Estimates, from a fitted model

# ML-estimated room-temperature thermal conductivity [W m⁻¹ K⁻¹]; ML-estimated formation enthalpy [eV/atom]; ML-estimated bulk modulus [GPa]; ML-estimated Debye temperature [K]; ML-estimated hardness [GPa]
Ag8SiO6 (Pna21) is 0.9 -0.73 80 187 2.27
InCl3 is 1.7 -1.40 13 166 0.68
CuH2S2O6 is 2.3 -1.16 24 314 3.27
CsIn2AgSe4 is 0.54 -0.76 24 153 1.27
SrAs is 2.1 -1.20 46 252 2.80
BiI0.3Cl0.7 is 0.64 -0.54 23 114 0.64
AgS2Zn is 1.5 -0.54 63 240 1.46
Be2GaAgSe4 is 2.1 -0.70 72 289 3.66
SrGa2GeSe6 is 0.70 -0.97 39 220 4.19
yttrium(III) telluride (Y2Te3) is 1.7 -1.61 39 207 2.13
AgSbO2 is 1.3 -0.99 42 208 2.08
KCrAs2O7 is 3.2 -1.83 54 397 5.3
Al2GeS5 is 2.8 -1.02 40 352 3.16
Ho2Rb3Br3F6 is 1.3 -3.29 32 208 1.04
KMgN is 5.5 -0.45 55 439 4.22
YbBe2Sn2 is 18 -0.29 65 280 4.28
Cs4SnCl6 is 0.33 -1.95 12 126 0.56
NbSeO (P-3m1) is 6.2 -1.81 61 260 5.5
CaNd2O4 is 2.2 -3.58 110 401 6.4
Ba3NiRuO6 is 1.7 -2.28 110 305 6.9
Mg2Ge0.25Si0.75 is 4.0 -0.27 55 546 5.4
ErAlH6O6 is 1.9 -2.01 73 490 3.18
SrPtO3 (Pnma) is 4.9 -1.78 160 360 8.9
LiY0.94Sm0.06F4 (I41/a) is 5.2 -4.06 80 422 2.67
DyLaO3 is 2.3 -3.83 140 402 6.6
AlCoP2 is 20 -0.61 120 548 7.8
TiCoGa is 8 -0.49 150 425 8.3
CaMgC2O1.2S4.8 is 2.2 -1.12 30 296 2.11
YTiHO3 is 2.6 -2.92 130 527 9.9
ZrAl0.96Sn0.04Pd2 is 9 -0.84 140 192 4.84
La2CdGe2 is 4.5 -0.78 68 272 3.88
FeAsSe3 is 3.1 -0.27 31 202 1.62